# Approximate values from a learned model for possibly hypothetical materials

Formula; Theory; Remark; Static k value
amorphous Si59H41 at 2.269 g/cm³; ML-DFT (r2SCAN); a learned potential made the glass; 13.4